Calculated results with some random noise added

## α-quartz germanium dioxide in P3_121, No. 152, sodium interstitial migration, singly positive
approximate HSE06 hybrid DFT results
remark: 1 of the search's elastic bands or relaxations gave no result, which could hide a lower path
E_mig along [0 0 1]: 0.22 eV